Estimates, from a fitted model

For each compound: ML-estimated lowest direct gap [eV]; ML-estimated Debye temperature [K]
Cu₀.₉₈Ag₀.₀₂I 2.6, 170
Al1.02In1.96Ga1.02P3.68As0.32 2.3, 360
SiVTe₃ 1.1, 220
CaCu3Zr4O12 2.4, 570
Ca₂.₆₁Nd₁.₃₉Bi₃ 0.57, 190
B₀.₀₄C₀.₉₆ (Fd3̄m, no. 227) 5.5, 1900
Al0.13Ga1.87O3 5.2, 570
SiNiMoO6 3.1, 510
BeAg4Ge2S7 2.5, 250
Ga0.9In0.1Sb 0.76, 260
Rb₂AgBi(IBr₂)₂ 2.4, 130
InWNO₂ 1.2, 390
Ho₃GaTe₆ (Cmc2₁, no. 36) 1.1, 190
AgIn₀.₉₇Ru₀.₀₃S₂ 1.7, 210
Si₀.₅Ge₀.₅S 2.4, 270
SnSO (P3̄m1, no. 164) 3.2, 290
Eu₂HoIrO₆ 1.5, 350
V₂S₅ 1.1, 330
(ScH₃OH₃)₃Bi₂Br₉ 2.9, 160
In8H16NiN8Pt (P-1) 2.4, 260
K₃Au₀.₇H₀.₃Se₂ 2.9, 150
TlCl₃ 3.6, 120
Ag₂BiI₄.₅Br₀.₅ 1.9, 110
HfFN 3.9, 420